# Neural-network predictions

Ba2Pd(VO4)2 (space group P21/c) was studied in ML-r2SCAN+U (remark: without LO-TO splitting), where its ω_max(Γ) equals 915 cm⁻¹.